Surrogate-model predictions

crystal	symmetry	case	functional	migration barrier [eV]
MgO	-	interstitial Fe diffusion, charge state +1	surrogate DFT (r2SCAN)	0.35
tetragonal ZrO₂	-	interstitial S diffusion, charge state 0	ML-estimated hybrid DFT (HSE06)	0.96
YF3	Pnma	Sn migration by the interstitial mechanism, orthorhombic, charge 0	estimated DFT (r2SCAN)	0.7
fluorite-type CaF₂	-	interstitial Mo diffusion, charge state +2	ML-predicted DFT (r2SCAN)	2.01
SiC	P63mc	P migration by the interstitial mechanism, 4H, charge +1	ML-DFT (r2SCAN)	1.61
β-Ga₂O₃	-	interstitial Pd diffusion, charge state 0	surrogate DFT (r2SCAN)	0.31